compound & space group & theory & remark & result \\
\hline
As$_2$Pt & Pnma, #62 & ML-r2SCAN & - & predicted E$_{gap}$ 0.10 eV \\
C$_{30}$H$_{34}$O$_8$(131) slab & C2, #5 & ML-r2SCAN & - & E$_{vac}$ − E$_{VBM}$ 5.50 eV \\
As(0001)/1L-Bi$_2$Te$_3$ contact & - & ML-r2SCAN+rVV10 & - & rigid work of separation 0.28 J m⁻² \\
ReSc$_3$O(001) slab & Cmcm, #63 & ML-r2SCAN & - & work function Φ 3.04 eV \\
amorphous Fe47Nb21B17Ni15 & - & ML-r2SCAN & a learned potential made the glass & material density 7.89 g/cc \\
PdTi$_6$C$_4$ & Cmcm, #63 & ML-HSE06 & - & predicted E$_{gap}$ 0.00 eV \\
Ca5S2 & R3 & ML-r2SCAN & - & incompressibility 29.8 GPa \\
K$_2$Se(111) [Fm$\bar{3}$m] deposited on CuGaSe$_2$(101) [I$\bar{4}$2d], fit 2 & - & ML-r2SCAN+rVV10 & this method failed a lab check & work of separation W$_{sep}$ 0.38 J m⁻² \\